amorphous Sc76Si12Sr12 oxide by ML-DFT (r2SCAN) (remark: a learned potential made the glass) -> formation energy E_f -3.47 eV atom⁻¹
amorphous Ga27Se53Si20 by ML-r2SCAN+D3 (remark: a learned potential made the glass) -> formation energy E_f -0.40 eV atom⁻¹
amorphous Si0.45Al0.32La0.23O1.725 by ML-DFT (r2SCAN) (remark: a learned potential made the glass) -> formation energy E_f -3.19 eV atom⁻¹
amorphous As87Sr13 oxynitride with 28% N by ML-DFT (r2SCAN) (remark: a learned potential made the glass) -> formation energy E_f -1.53 eV atom⁻¹